Estimates, from a fitted model

For each compound: ML-estimated total thermal conductivity [W/m·K]; ML-estimated Debye temperature [kelvin]; ML-estimated enthalpy of formation [eV per atom]; ML-estimated bulk modulus B [GPa]; ML-estimated elastic modulus E [GPa]
Be0.9Zn0.1SiN2 [Pna21]: 30.9 1093 -1.37 230 408
Gd2.92Pb0.08Fe5O12: 4.19 488 -2.52 160 180
Ge0.99Sb0.01: 16.4 350 0.00 70 108
Cr3InGa3AgS11: 1.31 290 -0.85 64 77
CsZnF3: 2.01 272 -2.86 43 58
Tl3SbSe3 [R3m]: 0.318 107 -0.35 19 17.2
In8S2.3Te12.7: 0.59 163 -0.37 25 33.4
Nb0.95Al0.05: 24.1 276 -0.05 180 92
BaBi2SnS6: 0.62 214 -0.83 36 51
K4YbLuAl2F16: 2.08 355 -3.82 55 73
CePt4Cd12: 33.8 198 -0.37 90 82
rhombohedral Sr1.008Mg0.984Mn0.0027Cr0.005Fe0.0003Si2O6 [R-3, No. 148]: 3.94 589 -3.31 110 159
Ba2Zr2MnS7: 0.77 264 -1.94 58 70
orthorhombic Ba2SmCo3O7 [Pmmm, No. 47]: 2.26 358 -2.34 110 154
AlGeTe3: 1.05 185 -0.34 34 40.8
CdAs2Rh: 7.4 254 -0.33 100 109